Estimated by a model fitted to DFT

Task: estimate the ML-estimated HSE06 result for the nearest-neighbour pair of an extra Na atom between lattice sites and Na substituting for In in bixbyite In2O3.
Answer: binding energy of the neutral pair 2.66 eV

Q: What does surrogate HSE06 give for the Mo_Hf-Se_O pair in HfO2 [Pca21]?
A: The binding energy (positive if they attract) (Mo_Hf(-2) + Se_O(0) → Mo_Hf–Se_O(-2)) is 1.09 eV.

Task: estimate the surrogate HSE06 result for As on N's site next to Na on Ga's site in wurtzite GaN.
Answer: binding energy associated with As_N(0) + Na_Ga(-2) → As_N–Na_Ga(-2) -0.04 eV

Q: What does surrogate HSE06 give for an extra K atom between lattice sites directly beside one Zr atom in place of a host Ga atom in monoclinic Ga2O3?
A: The binding energy (positive if they attract) (between neutral defects) is -0.35 eV.

Task: estimate the ML-predicted HSE06 result for Si on the Al sublattice adjacent to Ag substituting for Al in rhombohedral perovskite LaAlO3.
Answer: complex binding energy for total charge 0 0.4 eV

Q: What does ML-estimated HSE06 give for the nearest-neighbour pair of one H atom in an interstitial position and I on the O sublattice in Cu2O [Pn-3m]?
A: The binding energy (positive if they attract) (Fermi level at the conduction band's bottom) is -0.17 eV.

Task: estimate the ML-predicted HSE06 result for the nearest-neighbour pair of an interstitial F atom and substitutional O on the Se site in zinc-blende ZnSe.
Answer: energy released by the reaction O_Se(0) + F_i(+1) → O_Se–F_i(+1) 0.56 eV

Task: estimate the ML-predicted HSE06 result for the Ru_Si-N_i pair in diamond cubic Si [Fd-3m].
Answer: complex binding energy, Ru_Si(0) + N_i(0) → Ru_Si–N_i(0) 1.57 eV

Q: What does surrogate HSE06 give for P at a site normally held by Al and a single S atom replacing N side by side in wurtzite AlN [P63mc]?
A: The binding energy associated with P_Al(0) + S_N(+1) → P_Al–S_N(+1) is 1.06 eV.

Q: What does surrogate HSE06 give for Mn at an interstitial site immediately neighbouring substitutional Ga on the Cd site in zinc-blende CdTe [F-43m]?
A: The defect-pair binding energy for Ga_Cd(+1) + Mn_i(0) → Ga_Cd–Mn_i(+1) is 0.12 eV.

Q: What does ML-predicted HSE give for a pair made of interstitial vanadium and a fluorine-for-oxygen substitution in α-aluminium oxide [#167]?
A: The binding energy for F_O¹⁺ + vanadium_i¹⁻ -> (F_O-vanadium_i)⁰ (> 0 is attractive) is 1.49 eV.

Task: estimate the ML-predicted HSE06 result for Li on Si's site next to a vacancy of O in quartz (SiO2) [P3221].
Answer: binding energy (attraction positive) for Li_Si(-1) + v_O(0) → Li_Si–v_O(-1) 4.65 eV

Q: What does ML-estimated HSE06 give for Al on La's site next to interstitial Co in hexagonal La2O3?
A: The equilibrium binding energy at the conduction band's bottom is 0.29 eV.

Task: estimate the ML-estimated HSE06 result for a complex of substitutional silicon on the germanium sublattice and a copper atom at an interstitial site in germanium.
Answer: binding energy (attraction positive) for Si_Ge(0) + Cu_i(+1) → Si_Ge–Cu_i(+1) 0.04 eV

Task: estimate the estimated HSE06 result for the N_i-Ni_i complex in bixbyite Sc2O3.
Answer: binding energy (positive if they attract) (N_i(0) + Ni_i(+1) → N_i–Ni_i(+1)) 1 eV

Q: What does ML-estimated HSE06 give for Br on O's site next to Y on Zr's site in Hf0.5Zr0.5O2 in hafnia's polar orthorhombic form, with Hf and Zr in alternate (001) planes?
A: The complex binding energy with E_F at the host's own trapped hole's level is 0.41 eV.

Task: estimate the ML-estimated HSE06 result for Sb on the Ga sublattice as a nearest neighbour of In on the Ga sublattice in In0.5Ga0.5As, with In and Ga in alternate (001) planes (the real alloy is mostly random).
Answer: binding energy in the neutral charge state -0.06 eV

Task: estimate the estimated HSE06 result for a Sr_Zn substitution paired with a vacancy on the zinc site in ZnTe [F-43m].
Answer: binding energy when E_F lies at mid-gap 0.31 eV

Task: estimate the estimated HSE06 result for one Sr atom in place of a host W atom next to substitutional Lu on the W site in 2H-WS2 [P63/mmc].
Answer: fixed-charge binding energy (q = -2) -0.02 eV

Task: estimate the ML-HSE06 result for the Sb_C-O_i pair in diamond.
Answer: binding energy evaluated at mid-gap 0.22 eV

Task: estimate the surrogate HSE06 result for Lu at a Si site paired with an O_Si substitution in 4H-SiC.
Answer: binding energy (positive if they attract) (between neutral defects) 2.15 eV

Task: estimate the estimated HSE06 result for the 1NN complex of substitutional In on the Zr site with Ge at a site normally held by Zr in m-ZrO2.
Answer: binding energy when E_F lies at the conduction band's bottom -0.18 eV

Q: What does estimated HSE06 give for Ta on Ga's site next to interstitial N in zinc-blende GaAs [F-43m]?
A: The energy lowering upon pairing, Ta_Ga(+1) + N_i(-1) → Ta_Ga–N_i(0) is 0.97 eV.

Task: estimate the surrogate HSE06 result for Te at a site normally held by N and Ge on the Si sublattice on neighbouring sites in β-Si3N4 [P63/m].
Answer: binding energy (positive if they attract) (Ge_Si(0) + Te_N(+1) → Ge_Si–Te_N(+1)) 0.15 eV